Estimates, from a fitted model

Columns: ML-estimated heat of formation [eV atom⁻¹]; ML-estimated highest optical mode frequency [meV]; ML-estimated volume per atom [Å³ per atom]; ML-estimated volume modulus [GPa]
BiF₅Ni = -2.28, 69, 13.42, 51
F₅Tl = -1.26, 78, 15.10, 18.6
Cd₃O₆Ti = -1.91, 87, 12.46, 149
Ir3S8 = -0.47, 60, 16.47, 128
orthorhombic DyO₃Rh = -2.50, 80, 11.38, 199
LaO₂ = -3.27, 85, 14.99, 146
Pt₃Tl = -0.10, 21, 16.26, 196
AlDyIn = -0.55, 36, 22.9, 70
Ag₃F₁₃Ho₂Ru = -2.74, 71, 13.76, 64
Cl₃Mn (R3̄m, no. 166) = -1.29, 45, 23.1, 15.5
N₂Zr = -1.27, 110, 10.11, 285
TaBr3 = -1.05, 34, 27.0, 20.2
Ir0.4Cr0.6O2 = -1.53, 94, 9.97, 259
Br₁₁MgP₃ = -0.70, 55, 31.9, 10.6
Li₁₄.₇₇₈Mn₁.₆₄₂Si₄ = -0.23, 58, 15.34, 34.8
CrP₁₀Pr₃Zn₉ = -0.70, 45, 19.46, 75